Surrogate-model predictions

| formula | theory | remark | result |
|---|---|---|---|
| P4/nmm TmOI(001) on Pnma Ba3GeO(010) | ML-estimated r²SCAN+rVV10 | - | work of separation per unit area 0.78 J m-2 |
| Cu(111) on a SnO2(100) substrate | ML-estimated r²SCAN+rVV10 | this method failed a lab check: a work of adhesion's change between two substrates | interface separation energy 1.29 J m-2 |
| Ti4O5(101)/TiGa3(101) stack | ML-estimated r²SCAN+rVV10 | - | work of separation per unit area 2.97 J m-2 |
| ScPO4(110)/Zn2V2O7(110) stack | ML-estimated r²SCAN+rVV10 | - | work of separation per unit area 0.68 J m-2 |
| Nb3B4(101)/tetragonal ZrO2(101) stack | ML-estimated r²SCAN+rVV10 | this method failed a lab check: work of separation | work of separation per unit area 2.55 J m-2 |
| TiB2(10-12)/Cu3Au(100) stack | ML-estimated r²SCAN+rVV10 | - | work of separation per unit area 3.7 J m-2 |
| ZrMo2(100)/ZrRu(100) stack | ML-estimated r²SCAN+rVV10 | - | work of separation per unit area 4.94 J m-2 |
| Im-3m Fe(100) on P-4m2 InGaP2(100) [zincblende (110)] | ML-estimated r²SCAN+rVV10 | this method failed a lab check: work of separation | work of separation per unit area 2.8 J m-2 |